Estimates from a network trained on simulations:

orthorhombic Ni3V4Mn3O16(110) surface (Cmce) / ML-DFT (r2SCAN) / surface energy 1.03 J/m2
Hg-doped Pt at 550 K / ML-DFT (r2SCAN) / free energy of segregation to grain boundaries -0.35 eV
hexagonal Ac3Ca (P6_3/mmc), interchange of one Ac atom and one Ca atom, charge: 0 / ML-DFT (r2SCAN) / energy to exchange two nearby atoms 0.05 eV
interface of AlAs0.5625P0.4375 with Si0.125Ge0.875, pseudomorphic on GaAs(001) / ML-HSE06 with spin–orbit coupling (remark: this method failed a lab check) / hole barrier from the first layer into the second -1.28 eV